Estimated by a model fitted to DFT

compound  method  remark  result
rutile-structured silica(110) with a cadmium(0001) overlayer  surrogate r2SCAN+rVV10  this method failed a lab check: a work of adhesion's change between two substrates  reversible work per unit area to separate the interface into two free surfaces 0.55 J/m2
YMg(110) deposited on monoclinic alumina(100)  surrogate r2SCAN+rVV10  this method failed a lab check: work of separation  work per unit area to separate the interface into two free surfaces 0.72 J/m2
titanium trialuminide (001) deposited on lanthanum tantalate (001)  surrogate r2SCAN+rVV10  this method failed a lab check: work of separation  work per unit area to separate the interface into two free surfaces 1.36 J/m2
ruthenium dioxide (110) deposited on niobium phosphide (103)  surrogate r2SCAN+rVV10  -  work per unit area to separate the interface into two free surfaces 1.8 J/m2
potassium bromide (001) with a gold(111) overlayer  surrogate r2SCAN+rVV10  this method failed a lab check: a work of adhesion's change between two substrates  reversible work per unit area to separate the interface into two free surfaces 0.48 J/m2
nickel(II) sulfide (10-11) deposited on scandium trialuminide (100)  surrogate r2SCAN+rVV10  -  work per unit area to separate the interface into two free surfaces 2.43 J/m2
Nb<sub>3</sub>Se<sub>4</sub>(10-10) deposited on holmium nitride (100)  surrogate r2SCAN+rVV10  this method failed a lab check: work of separation  work per unit area to separate the interface into two free surfaces 1.53 J/m2
boron arsenate (100) deposited on SrAu<sub>2</sub>O<sub>4</sub>(112)  surrogate r2SCAN+rVV10  -  work per unit area to separate the interface into two free surfaces 1.24 J/m2
lead(110) deposited on TiW(110) [bcc (110)]  surrogate r2SCAN+rVV10  -  work per unit area to separate the interface into two free surfaces 2.2 J/m2
P42/mnm MoO2(001) on Pm-3m Ni3Si(100)  surrogate r2SCAN+rVV10  -  work per unit area to separate the interface into two free surfaces 2.79 J/m2
gold(111) deposited on CsS(010)  surrogate r2SCAN+rVV10  this method failed a lab check: work of separation  work per unit area to separate the interface into two free surfaces 0.66 J/m2
P-4m2 AlGaAs2(100) [zincblende (110)] on P31c Si3N4(10-10)  surrogate r2SCAN+rVV10  -  work per unit area to separate the interface into two free surfaces 1.81 J/m2
I4/mmm K2MgH4(001) on I-42m Cu2CdSnTe4(001)  surrogate r2SCAN+rVV10  -  work per unit area to separate the interface into two free surfaces 0.5 J/m2
AlInP<sub>2</sub>(100) [zincblende (110)] deposited on rubidium hexachloroplumbate (110)  surrogate r2SCAN+rVV10  -  work per unit area to separate the interface into two free surfaces 1.06 J/m2
TmAu(110) deposited on Sc<sub>4</sub>C<sub>3</sub>(110)  surrogate r2SCAN+rVV10  this method failed a lab check: work of separation  work per unit area to separate the interface into two free surfaces 2.23 J/m2
R-3m Y2C(0001) on P-3m1 SrMg2Bi2(0001)  surrogate r2SCAN+rVV10  this method failed a lab check: work of separation  work per unit area to separate the interface into two free surfaces 1.32 J/m2
Fm-3m PtIn2(110) on Pm-3n V3Ge(110)  surrogate r2SCAN+rVV10  -  work per unit area to separate the interface into two free surfaces 3.3 J/m2
lithium metasilicate (100) with a calcium(001) overlayer  surrogate r2SCAN+rVV10  this method failed a lab check: a work of adhesion's change between two substrates  reversible work per unit area to separate the interface into two free surfaces 0.56 J/m2
ditantalum nitride (10-10) deposited on tantalum pentoxide (100)  surrogate r2SCAN+rVV10  this method failed a lab check: work of separation  work per unit area to separate the interface into two free surfaces 2.6 J/m2
diplatinum silicide (112) deposited on ditungsten boride (001)  surrogate r2SCAN+rVV10  -  work per unit area to separate the interface into two free surfaces 4.54 J/m2
Ag<sub>3</sub>Sn(001) deposited on NbGa<sub>3</sub>(001)  surrogate r2SCAN+rVV10  -  work per unit area to separate the interface into two free surfaces 1.99 J/m2
Ti<sub>3</sub>InN(100) deposited on BaAg<sub>2</sub>(011)  surrogate r2SCAN+rVV10  -  work per unit area to separate the interface into two free surfaces 1.34 J/m2
Pnnm In4Se3(010) on Fm-3m NaBr(110)  surrogate r2SCAN+rVV10  -  work per unit area to separate the interface into two free surfaces 0.29 J/m2
CuPd(110) on TaSi2(10−11) (C40 structure)  surrogate r2SCAN+rVV10  this method has passed no lab check, and failed one on pairs that react  reversible work per unit area to separate the interface into two free surfaces 3.95 J/m2